Machine-learning estimates, not calculations

Crystal, Space group, System, Theory, Remark, Result
wurtzite AlN, -, Cl atom occupying a N lattice site neighboring a Re atom occupying an Al lattice site, estimated HSE06 hybrid DFT, shallow levels aren't counted, double donor level (2+/+) above Ev 3.1 eV
monoclinic HfO2, -, N atom occupying an O lattice site neighboring a Si atom occupying an O lattice site, ML-predicted HSE06 hybrid DFT, shallow levels aren't counted, transition level (−/3−) above Ev 4.07 eV
HfZrO4, Pc, "Ag atom occupying a Hf lattice site neighboring a Si atom occupying a Hf lattice site, an ordered alloy", ML-predicted HSE06 hybrid DFT, shallow levels aren't counted, acceptor level (0/−) above Ev 1.01 eV
4H-SiC, P6_3mc, Be atom occupying a Si lattice site neighboring N at an interstitial site, ML-HSE06 hybrid DFT, shallow levels aren't counted, double acceptor level (−/2−) above Ev 2.58 eV